Estimated by a model fitted to DFT

Within ML-predicted r2SCAN+rVV10, Fm-3m Au(110) on Pm-3m TiTc(110) is found to have a work of separation of 3.33 J/m².

Within ML-predicted r2SCAN+rVV10, I4/mmm HfH2(112) on Fm-3m LuN(100) (remark: this method failed a lab check: work of separation) is found to have a work of separation of 2.25 J/m².